Output of a DFT surrogate for real and hypothetical materials (not first-principles results)

ML-r2SCAN+rVV10 run on Ag2ZnF5 (Cmcm), (001) surface finished: work function φ = 6.6 eV
ML-DFT-r2SCAN run on ScHfNb2C4 (R-3m), (01-18) surface finished: work function φ = 3.8 eV
ML-DFT-r2SCAN run on Ti4ZnGa5(310) slab (No. 83) finished: work function φ = 4.3 eV
ML-DFT-r2SCAN run on Cu8Si(001) slab (No. 139) finished: work function φ = 4.6 eV
ML-DFT-r2SCAN run on Y5V2Te2(100) slab (No. 64) finished: work function φ = 3.5 eV
ML-DFT-r2SCAN run on NiRh2Se4(111) slab (No. 12) finished: work function φ = 5.2 eV
ML-r2SCAN+rVV10 run on Tl2UPuS4(111) slab (No. 10) finished: work function φ = 3.5 eV
ML-DFT-r2SCAN run on Sc2RuIn(001) slab (No. 123) finished: work function φ = 3.8 eV
ML-DFT-r2SCAN run on MgZn2-type YRu2(11-20) slab finished: work function φ = 3.8 eV
ML-DFT-PBEsol run on CuSn2As3(010) slab (No. 9) finished: work function φ = 4.7 eV
ML-DFT-r2SCAN run on Rh4SbTe3(310) slab (No. 63) finished: work function φ = 4.7 eV
ML-DFT-r2SCAN run on Ta2Ga(111) slab (No. 225) finished: work function φ = 4.2 eV